Estimates, from a fitted model

# ML-estimated band gap E_g [electron volts]; ML-estimated thermal conductivity [W/(m K)]; ML-estimated temperature of fusion [kelvin]
Y0.85N0.15H1.9 is 2.30, 12.3, 1377
Li0.25S0.75 is 2.27, 2.32, 556
Nb2KO13Br3 is 3.43, 1.23, 781
Li6NCl3 is 3.47, 2.03, 949
SrGa1.99Cr0.01O4 is 4.73, 3.57, 1830
Ba0.96Sr0.04Bi2O6 is 2.60, 3.45, 1489
Ba0.96Pr0.04Si2 is 1.11, 4.55, 1513
TlK2SbCl6 is 2.88, 0.434, 607